Estimated by a model fitted to DFT

1. 4H-SiC (P63mc, No. 186), nitrogen interstitial migration, 1+ charge state: surrogate HSE06 migration barrier 2.71 eV
2. ferroelectric orthorhombic HfO2, scandium dopant on a hafnium site next to a silicon dopant on a hafnium site (Sc_Hf–Si_Hf): estimated HSE06 pairing energy (positive if bound) for Sc_Hf′ + Si_Hf^{×} ⇌ (Sc_Hf–Si_Hf)′ 0.19 eV